Output of a DFT surrogate for known or invented materials (not simulated directly):

We ran ML-r2SCAN meta-GGA on Ca6N3HBr2 in P-3m1 and found that its estimated least direct gap with spin-orbit coupling is 2.73 eV.
When Rb2NaInSb2 in P-31m is calculated with ML-HSE06 hybrid DFT, the estimated least direct gap with spin-orbit coupling is 0.81 eV.
When KHBrI in Ima2 is calculated with ML-HSE06 hybrid DFT, the estimated least direct gap with spin-orbit coupling is 4.89 eV.
We ran ML-GW (G0W0 from r²SCAN) on Ca2ThO4 in Pbam and found that its estimated least direct gap with spin-orbit coupling is 6.07 eV.
We ran ML-r²SCAN+rVV10 on C17H14U2Br2NP in P-1 and found that its estimated least direct gap with spin-orbit coupling is 1.11 eV.
When YSeAt in Pnma is calculated with ML-r²SCAN+rVV10, the estimated least direct gap with spin-orbit coupling is 2.05 eV.
We ran ML-HSE06 hybrid DFT on TlLi2AsCl6 in R-3 and found that its estimated least direct gap with spin-orbit coupling is 3.64 eV.
We ran ML-r²SCAN+rVV10 on GeClBr in P3m1 and found that its estimated least direct gap with spin-orbit coupling is 2.92 eV.
We ran ML-r²SCAN+rVV10 on Li2NaBiBr6 in R-3 and found that its estimated least direct gap with spin-orbit coupling is 2.85 eV.
We ran ML-r2SCAN meta-GGA on KAg(SeH)2 in I4/m and found that its estimated least direct gap with spin-orbit coupling is 2.09 eV.
We ran ML-HSE06 hybrid DFT on Rb2SnBr3I in Pmmm and found that its estimated least direct gap with spin-orbit coupling is 1.55 eV.
We ran ML-HSE06 hybrid DFT on Cs12SbAs3 in Fm-3m and found that its estimated least direct gap with spin-orbit coupling is 0.88 eV.
We ran ML-GW (G0W0 from r²SCAN) on AlCuHgTe3 in Pmn21 and found that its estimated least direct gap with spin-orbit coupling is 0.83 eV.
We ran ML-r2SCAN meta-GGA on Mg3BeAl8O16 in P63mc and found that its estimated least direct gap with spin-orbit coupling is 6.24 eV.
When HgBaTe2 in P3m1 is calculated with ML-HSE06 hybrid DFT, the estimated least direct gap with spin-orbit coupling is 0.82 eV.
When Li5Hg2I4Br5 in I4/mcm is calculated with ML-r²SCAN+rVV10, the estimated least direct gap with spin-orbit coupling is 2.12 eV.